Estimates, from a fitted model

Columns: ML-estimated bulk modulus [gigapascals]; ML-estimated room-temperature thermal conductivity [W m⁻¹ K⁻¹]; ML-estimated θ_D [K]; ML-estimated melting temperature [K]; ML-estimated formation energy [eV/atom]
C3S7 = 6.4, 4.04, 160, 299, 0.26
TlP = 55, 7.1, 200, 807, 0.00
GaSb2 = 48.1, 4.43, 240, 763, -0.14
Ni$_{2}$O$_{10}$Te$_{3}$Zn$_{2}$ = 59, 1.81, 310, 1181, -1.32
Bi3SeO = 62, 0.68, 160, 880, -0.50
Rb$_{3}$FeF$_{6}$ = 36.1, 1.50, 260, 1033, -2.89
Yb2Cd6Co2Ru3O18 = 160, 2.88, 370, 1482, -1.66
MnSb$_{1.94}$Bi$_{0.06}$Te$_{4}$ = 29.5, 1.16, 160, 884, -0.24
BaYbSi$_{4}$N$_{7}$ (space group P6$_{3}$mc) = 177, 9.3, 630, 2436, -1.52
CdSb$_{2}$HF$_{13}$ = 17.4, 1.37, 210, 583, -2.32
B$_{2}$Ge$_{2}$La = 112, 30.9, 400, 1717, -0.53
Al$_{4}$Ni = 106, 39.5, 490, 1052, -0.32
Ti$_{5}$Fe$_{0.31}$Sb$_{2.69}$ = 116, 3.46, 320, 1863, -0.61
KGeF$_{3}$ = 17.2, 1.30, 220, 553, -2.60
Er$_{2}$Cd$_{2}$Si$_{3}$Ge$_{3}$Mo$_{6}$ = 147, 6.8, 370, 1713, -0.42
Li$_{3}$Sb$_{5}$O$_{14}$ = 133, 7.7, 520, 1559, -1.81
K$_{2}$Ce(VO$_{4}$)$_{2}$ = 47.1, 1.92, 330, 1303, -2.78
Mg$_{2}$TePdO$_{7}$ = 142, 4.99, 520, 1512, -1.75
LaLi$_{0.74}$Ga$_{0.26}$O$_{3}$ = 114, 2.24, 420, 1613, -2.82
SrH$_{4}$SO$_{6}$ = 40.8, 1.04, 340, 735, -1.75
NiGeO$_{3}$ = 203, 9.7, 610, 1886, -1.72
EuTaO4 (space group C2/c) = 171, 4.44, 400, 2190, -3.44
In$_{2}$Te$_{2}$Se = 26.8, 0.90, 160, 1015, -0.49
BaV(SiO$_{3}$)$_{2}$ = 95, 2.48, 470, 1770, -3.09